crystalline TaWN2 on top of Al2O3 by ML-r2SCAN meta-GGA (remark: a learned potential made the glass) → W_sep (unrelaxed) 1.18 J/m²
Nb3Y on top of Al2O3, with 2 interfacial O atoms per nm² by ML-r2SCAN meta-GGA (remark: a learned potential made the glass) → W_sep (unrelaxed) 3.23 J/m²
V3Bi on top of SiO2 by ML-r2SCAN meta-GGA (remark: a learned potential made the glass) → W_sep (unrelaxed) 0.14 J/m²
Al3Fe on top of HfO2 by ML-r2SCAN meta-GGA (remark: a learned potential made the glass) → W_sep (unrelaxed) 1.90 J/m²
Pt3Y on top of ZrO2 by ML-r2SCAN meta-GGA (remark: a learned potential made the glass) → W_sep (unrelaxed) 2.55 J/m²
LaSi on top of SiO2 by ML-r2SCAN meta-GGA (remark: a learned potential made the glass) → W_sep (unrelaxed) 2.03 J/m²
largely disordered AlMo on amorphous Al2O3 with 2 O/nm² between them by ML-r2SCAN meta-GGA (remark: a learned potential made the glass) → W_sep (unrelaxed) 2.16 J/m²
Ca3Pt on top of ZrO2 by ML-r2SCAN meta-GGA (remark: a learned potential made the glass) → W_sep (unrelaxed) 2.91 J/m²
Fe3Ir on top of HfSiO4 by ML-r2SCAN meta-GGA (remark: a learned potential made the glass) → W_sep (unrelaxed) 1.49 J/m²
Y3Ba on amorphous ZrO2 by ML-r2SCAN meta-GGA (remark: a learned potential made the glass) → W_sep (unrelaxed) 3.93 J/m²
crystalline Ir3Ta on top of HfO2 by ML-r2SCAN meta-GGA (remark: a learned potential made the glass) → W_sep (unrelaxed) 3.21 J/m²
BeSi on top of ZrO2 by ML-r2SCAN meta-GGA (remark: a learned potential made the glass) → W_sep (unrelaxed) 2.64 J/m²
AuLu on amorphous HfO2 by ML-r2SCAN meta-GGA (remark: a learned potential made the glass) → W_sep (unrelaxed) 3.09 J/m²
CoSi3 on top of HfO2, with 2 interfacial O atoms per nm² by ML-r2SCAN meta-GGA (remark: a learned potential made the glass) → W_sep (unrelaxed) 2.68 J/m²
Ir3Sb on top of Al2O3 by ML-r2SCAN meta-GGA (remark: a learned potential made the glass) → W_sep (unrelaxed) 0.44 J/m²
CdRu on amorphous Al2O3 by ML-r2SCAN meta-GGA (remark: a learned potential made the glass) → W_sep (unrelaxed) 0.58 J/m²
crystalline NbZrN2 on top of Al2O3 by ML-r2SCAN meta-GGA (remark: a learned potential made the glass) → W_sep (unrelaxed) 1.16 J/m²
crystalline Zr3Lu on amorphous ZrO2 by ML-r2SCAN meta-GGA (remark: a learned potential made the glass) → W_sep (unrelaxed) 4.60 J/m²
W3Zn on top of Al2O3, with 7 interfacial O atoms per nm² by ML-r2SCAN meta-GGA (remark: a learned potential made the glass) → W_sep (unrelaxed) 2.01 J/m²
Sr3Ir on top of SiO2 by ML-r2SCAN meta-GGA (remark: a learned potential made the glass) → W_sep (unrelaxed) 2.38 J/m²
Ta3Sb on amorphous Al2O3 by ML-r2SCAN meta-GGA (remark: a learned potential made the glass) → W_sep (unrelaxed) 0.72 J/m²
LuTc on top of HfO2 by ML-r2SCAN meta-GGA (remark: a learned potential made the glass) → W_sep (unrelaxed) 3.64 J/m²
crystalline PtTi on top of HfO2 by ML-r2SCAN meta-GGA (remark: a learned potential made the glass) → W_sep (unrelaxed) 3.84 J/m²
crystalline YDyN2 on amorphous Al2O3 by ML-r2SCAN meta-GGA (remark: a learned potential made the glass) → W_sep (unrelaxed) 1.99 J/m²
InRu on top of HfO2, with 4.5 interfacial O atoms per nm² by ML-r2SCAN meta-GGA (remark: a learned potential made the glass) → W_sep (unrelaxed) 2.19 J/m²
AuTi on top of HfSiO4, with 4.5 interfacial O atoms per nm² by ML-r2SCAN meta-GGA (remark: a learned potential made the glass) → W_sep (unrelaxed) 2.07 J/m²
crystalline MoLuN2 on top of Al2O3, with 7 interfacial O atoms per nm² by ML-r2SCAN meta-GGA (remark: a learned potential made the glass) → W_sep (unrelaxed) 3.40 J/m²
crystalline TaC on top of Al2O3 by ML-r2SCAN meta-GGA (remark: a learned potential made the glass) → W_sep (unrelaxed) 1.45 J/m²
crystalline Ag3Ni on top of ZrO2, with 2 interfacial O atoms per nm² by ML-r2SCAN meta-GGA (remark: a learned potential made the glass) → W_sep (unrelaxed) 1.85 J/m²
largely disordered PtNi on top of HfO2 by ML-r2SCAN meta-GGA (remark: a learned potential made the glass) → W_sep (unrelaxed) 1.67 J/m²
largely disordered Ni3La on top of HfO2, with 7 interfacial O atoms per nm² by ML-r2SCAN meta-GGA (remark: a learned potential made the glass) → W_sep (unrelaxed) 3.23 J/m²
Ru3W on top of SiO2 by ML-r2SCAN meta-GGA (remark: a learned potential made the glass) → W_sep (unrelaxed) 1.01 J/m²